# Output of a DFT surrogate for materials that may not exist

ML-r2SCAN+rVV10 run on Ba3In2Sb4 (#58), (100)-oriented surface finished: E − E_VBM of occupied surface states = 0.14 eV
ML-DFT (r2SCAN) run on SrTiOF4 (Pbcm), (100) surface finished: E − E_VBM of occupied surface states = 0.20 eV
ML-DFT (r2SCAN) run on Sc2Si2O7 (scandium pyrosilicate) (#12), (111)-oriented surface finished: E − E_VBM of occupied surface states = 0.34 eV
ML-DFT (r2SCAN) run on CsInHf7O16 (#1), (001)-oriented surface finished: E − E_VBM of occupied surface states = 0.22 eV
ML-DFT (r2SCAN) run on xenotime-type neodymium(III) phosphate, (310)-oriented surface finished: E − E_VBM of occupied surface states = 0.47 eV
ML-DFT (r2SCAN) run on RbSbGeO5 (#15), (11-1)-oriented surface finished: E − E_VBM of occupied surface states = 1.0 eV
ML-DFT (r2SCAN) run on Lu2Cd3SiGeO10 (#14), (010)-oriented surface finished: E − E_VBM of occupied surface states = 0.51 eV
ML-DFT (r2SCAN) run on Ti3Ni4Sb4 (#121), (101)-oriented surface finished: E − E_VBM of occupied surface states = 0.26 eV
ML-DFT (r2SCAN) run on Li2MgSnS4 (I-4), (114) surface finished: E − E_VBM of occupied surface states = 0.47 eV
ML-DFT (r2SCAN) run on Be3P2S8 (#118), (100)-oriented surface finished: E − E_VBM of occupied surface states = 0.38 eV
ML-DFT (r2SCAN) run on BeTe (beryllium telluride) (#216), (110)-oriented surface finished: E − E_VBM of occupied surface states = 0.21 eV
ML-r2SCAN+U run on KCrP2O7 (#14), (001)-oriented surface finished: E − E_VBM of occupied surface states = 0.48 eV